crystal	method	interface dipole [eV]
orthorhombic Sn2S3 (001) deposited on orthorhombic Cu2CdGeS4 (010)	ML-r²SCAN+rVV10	-0.15